Within ML-r2SCAN+rVV10, the 1T-TaS2/1L GeS junction is found to have a unrelaxed work of separation of 0.33 J/m².
Within ML-r²SCAN, Ba2Cr2GeSb2S10(111) surface [Cc] is found to have an ionization potential of 4.84 eV.
Fr2Te6Rh4O21 [Fdd2] was studied in ML-r²SCAN, where its electronic permittivity equals 5.68.
Within ML-r²SCAN, CaAcAsH2 [Cmcm] is found to have a predicted band gap of 0.72 eV.